ML-r²SCAN predicts that Cs2SnO2S (space group #63) has a mean electron mass of 0.4 m_e.
ML-HSE06 gives a (11-1) slab of C7H3KN2O6 (space group #15) (from the bulk band edges) an ionization energy of 6.9 eV.